Neither calculated nor measured, every value below is a machine-learned model's estimate of what the named method would find. Some random noise has been added.

The estimated HSE06 functional places the pairing energy (isolated neutral defects minus neutral pair, positive if bound) for Mo at an interstitial site taken up by the As monovacancy in AlAs (F-43m) at about 2.0 eV.
The estimated HSE06 functional places the defect binding energy (pair and separate parts all uncharged, positive means bound) for a complex of an interstitial Ru atom and interstitial B at nearest-neighbour separation in GaP at 2.1 eV.
The pairwise binding energy for a defect pair in SiGe (F-43m) with Ca at a site normally held by Ge next to substitutional Sn on the Ge site (remark: all defects neutral), according to estimated HSE06, is about 0.3 eV.
The estimated HSE06 number for the binding energy (cost of moving the two defects far apart, all species neutral) of Pt at an interstitial site directly beside a single C atom replacing Si in SiGe, ordered as zinc blende (the real alloy is random) is about 0.4 eV.
